The following values are all machine-learning estimates of the named functional's results, rather than calculations or measurements. Some random noise has been added.

The Eb (energy cost of separating the pair) for neutral defects obtained with surrogate HSE06 hybrid DFT for the nitrogen–antimony complex (N_{O}–Sb_{O}) in ceria (cerium(IV) oxide) (Fm-3m, cubic) is 1.2 eV.
The table lists the surrogate HSE06 hybrid DFT interstitial trapping energy (energy before capture minus energy after, neutral charge states throughout) for diamond-cubic germanium (Fd-3m, no. 227) containing one copper atom in an interstitial position attached to the vacancy-dopant cluster N2V as about 2.6 eV.
The table lists the surrogate r2SCAN meta-GGA segregation energy (negative when the best interface site is more stable than a site inside the semiconductor) for an interstitial niobium atom at the buried interface of alpha-FeSi2 (tetragonal)-covered Si (001) (remark: an idealized interface) as -1.62 eV.
In this work, the binding energy (positive if they attract) (between neutral defects) for C on O's site next to Sr on Ga's site in β-Ga2O3 (C2/m) at the surrogate HSE06 hybrid DFT level is 0.7 eV.
We consider a single Mg3V defect in α-Ge with the platinum interstitial attached (remark: all defects neutral), for which the surrogate HSE06 hybrid DFT stepwise interstitial binding energy is 2.2 eV.
With exchange and correlation described by surrogate r2SCAN meta-GGA, the dopant segregation energy (positive if the dopant prefers the semiconductor interior to every interface site) for a substitutional tellurium atom at the Sc5Sn3/Si (001) interface (remark: an idealized interface) is about -1.8 eV.
For Cd at the Zn position paired with As at the Te position (Cd_Zn–As_Te) in ZnTe, we find the surrogate HSE06 hybrid DFT pair binding energy (energy released on pairing) for neutral defects to be about 0.6 eV.
If surrogate HSE06 hybrid DFT is used for the Mo(Ce)–Cd(Ce) center in fluorite CeO2, the resulting complex binding energy (neutral pair from neutral constituents, positive = bound) is 0.52 eV.
[surrogate HSE06 hybrid DFT] The binding energy (positive if they attract) (between neutral defects) for a pair made of Sr replacing In and P replacing Ga in CuAu-type GaInAs2 (ordered alloy structure) is 1.05 eV.
Modelling RuSi (110) coated with TiN (001), with 1.3e15 magnesium atoms per square centimetre at the boundary (remark: this method has passed no lab check, and failed one on pairs that react) with surrogate r2SCAN+rVV10, one finds that the separation energy per unit area (after relaxation, impurity kept on the side that minimizes the energy) is 1.5 J m-2.
The surrogate HSE06 hybrid DFT number for the binding energy (positive if they attract) (between neutral defects) of a vacancy of As next to Ga on Al's site in zinc-blende AlAs (F-43m) is 0.5 eV.
Turning to Fe (110) in contact with MgSiN2 (100) across an interface containing oxygen at an areal density of 7.8 nm^-2 (remark: not checked against measurements), the surrogate r2SCAN meta-GGA separation energy per unit area (after relaxation, impurity kept on the side that minimizes the energy) amounts to about 0.81 J m-2.
Here the segregation energy (dopant energy at the best interface site minus that inside the semiconductor) for the HfSi2 (C49)/Ge (110) interface with iron at an interstitial site (remark: an idealized interface) is given by surrogate r2SCAN meta-GGA as -3.6 eV.
For the binding energy (positive if they attract) (between neutral defects) for the Ca-Sb pair (Ca_Ga–Sb_As) in cubic GaAs, the surrogate HSE06 hybrid DFT value is about 0.3 eV.
As for Nb on Ge's site next to Y on Ge's site in zinc-blende SiGe (F-43m, an ordered alloy), the binding energy E_b (neutral pair from neutral constituents, energy released on pairing) with surrogate HSE06 hybrid DFT comes out at 1.9 eV.
Question: For the vacancy–sodium complex (Va_Ti–Na_Ti) in antiferrodistortive STO, what is the complex binding energy (neutral pair from neutral constituents, positive means attraction) in surrogate HSE06 hybrid DFT? Answer: about -0.8 eV.
The value we adopt for the surrogate HSE06 hybrid DFT trap binding energy (last interstitial only, all species neutral, positive if trapped) of Ge containing molybdenum at an interstitial site attached to a vacant site bordered by three Se in substitutional positions is 2.0 eV.
The surrogate HSE06 hybrid DFT prediction for the binding energy E_b (neutral defects, isolated defects minus complex) of Na on Ge's site next to interstitial B in diamond-cubic Ge (Fd-3m) is about 4.2 eV.
